Estimated by a model fitted to DFT

Calculations on a vacancy–K defect pair (V_O–K_i) in monoclinic Ga2O3 with surrogate HSE yield an Eb (isolated defects minus complex) for (V_O–K_i)^+ formed from V_O^0 + K_i^+ of 0.22 eV.